ML estimates for known or invented materials.

- P4O7Te (P-1), (100) surface: ML-r²SCAN+rVV10 surface energy 0.14 J/m²
- lutetium oxide hydroxide (LuO(OH)) (P2₁/c), (111̄)-oriented surface: ML-r²SCAN+rVV10 surface energy 0.99 J/m²
- B₆Ta₅(112) surface (Pmma): ML-r2SCAN surface energy 2.95 J/m²
- Au₆CuZn₂(011) surface (C2/m): ML-r2SCAN surface energy 0.97 J/m²
- Mn₅PdPtZn(010) surface (Fmm2): ML-r2SCAN surface energy 1.64 J/m²
- AgBaO₂(001) surface (P4/mmm): ML-r²SCAN+rVV10 surface energy 1.01 J/m²
- Ga₃LaNi₂(101̄0) surface (P6/mmm): ML-r2SCAN surface energy 1.23 J/m²
- Ag₁₆LiO₁₆Sn₇Te₈(201̄) surface (Cm): ML-r²SCAN+rVV10 surface energy 0.58 J/m²
- Si₁₃Te₄Tm₃(100) surface (Pm3̄n): ML-r2SCAN surface energy 0.59 J/m²
- B₄Ir₃Pt₃Sr₂(021) surface (P2/m): ML-r2SCAN surface energy 1.62 J/m²
- N₈Nb₄Zr₃(100) surface (Cm): ML-r2SCAN surface energy 1.78 J/m²
- Fe₂ScV₄Y(0001) surface (P3): ML-r2SCAN surface energy 1.47 J/m²
- AgGePd₃Pt₂Rh₁₀(101) surface (I4/mmm): ML-r2SCAN surface energy 1.95 J/m²
- CaLaScSi₂(201) surface (P4/mbm): ML-PBEsol surface energy 1.17 J/m²
- TlSbO2 (I41/amd), (001) surface: ML-r2SCAN surface energy 0.07 J/m²
- BiCaNbO₅(211̄) surface (P2₁): ML-r2SCAN surface energy 0.77 J/m²